## HgMg2CaBr8 (P-1)
ML-r2SCAN+rVV10 results
modulus of elasticity in shear: 7 GPa

## (001)-oriented Ba2Ge surface (Pnma)
ML-r2SCAN+rVV10 results
E_vac − E_VBM: 2.0 eV

## Pb2Sr4Ba3Br4N2O6 (P-1)
ML-r2SCAN+rVV10 results
formation energy: -2.2 eV atom⁻¹

## CaCd2SeS2 (Cmc21), S vacancy, in the growth that favours it most
ML-r2SCAN+rVV10 with HSE06 band edges results
remark: further charges may be stable
defect formation enthalpy with the Fermi energy at midgap: 1.5 eV

## (0001)-oriented Au3Na3Sb2 surface (R-3m)
ML-r2SCAN results
workfunction: 3.2 eV

## (10-12)-oriented V2Ti surface (P-3m1)
ML-r2SCAN+rVV10 results
workfunction: 4.1 eV

## RhNi2In3 (P4mm)
ML-r2SCAN results
predicted Eg: 0.0 eV

## α2-Ti3Al(0001)/tetragonal CdZnTe2(112) [zincblende (110)] interface
ML-r2SCAN+rVV10 results
remark: this method failed a lab check
work of separation: 1.9 J/m²

## diamond(111)/TiSe interface
ML-r2SCAN results
interfacial energy γ: 3.2 J/m²

## 1L-WSSe (S side down)/Rh(111)
ML-r2SCAN+rVV10 with HSE06 band edges results
remark: this method failed a lab check
Ec − EF at the interface: 0.8 eV

## alpha-Cr, dilute-limit Sc incorporation
ML-r2SCAN results
enthalpy of dissolution of the solute from its elemental form: 1.5 eV

## Si0.125Ge0.875/Hg0.1875Zn0.8125S0.6875Se0.125Te0.1875 on Si0.375Ge0.625(001)
ML-HSE06 with spin–orbit coupling results
remark: this method failed a lab check
ΔEc (Hg0.1875Zn0.8125S0.6875Se0.125Te0.1875 relative to Si0.125Ge0.875): -0.3 eV